actinium oxide [P31c, #159] / ML-DFT-PBEsol / B0: 102 GPa
K16LiV8Mn7H48 [R3m] / ML-hybrid DFT (HSE06) / predicted VBM–CBM gap: 1.1 eV